# Neural-network predictions for known or invented materials (not simulated directly)

[ML-r2SCAN+rVV10] amorphous In96W4 oxide (remark: a learned potential made the glass): formation energy = -1.81 eV/atom
[ML-r2SCAN+rVV10] melt-quenched amorphous Ta2O5–La2O3–SiO2 (34.7 mol% Ta2O5, 26.6 mol% La2O3, 38.7 mol% SiO2) (remark: a learned potential made the glass): formation energy = -3.29 eV/atom
[ML-r2SCAN+rVV10] amorphous Sb23Ge41Te28Se8 (remark: a learned potential made the glass): formation energy = 0.06 eV/atom
[ML-r2SCAN+rVV10] melt-quenched amorphous La2O3–Al2O3–ZrO2 (59.6 mol% La2O3, 23.9 mol% Al2O3, 16.5 mol% ZrO2) (remark: a learned potential made the glass): formation energy = -3.60 eV/atom
[ML-r2SCAN+rVV10] melt-quenched amorphous Ge42Sb36Al12In10 (remark: a learned potential made the glass): formation energy = 0.00 eV/atom
[ML-r2SCAN+rVV10] melt-quenched amorphous Ge30Sb40Se30 (remark: a learned potential made the glass): formation energy = 0.00 eV/atom
[ML-r2SCAN+rVV10] amorphous As16Ge12Sb9Ga63 (remark: a learned potential made the glass): formation energy = 0.02 eV/atom
[ML-r2SCAN+rVV10] amorphous P44Ga19Se37 (remark: a learned potential made the glass): formation energy = -0.26 eV/atom
[ML-r2SCAN+rVV10] amorphous Zr47As13Se40 (remark: a learned potential made the glass): formation energy = -1.19 eV/atom
[ML-r2SCAN+rVV10] amorphous Nb71Lu18Si11 oxide (remark: a learned potential made the glass): formation energy = -3.00 eV/atom
[ML-r2SCAN+rVV10] melt-quenched amorphous Si0.8B0.2O0.5N0.93 (remark: a learned potential made the glass): formation energy = -1.58 eV/atom
[ML-r2SCAN+rVV10] melt-quenched amorphous Al0.75Na0.25O0.96N0.2 (remark: a learned potential made the glass): formation energy = -2.70 eV/atom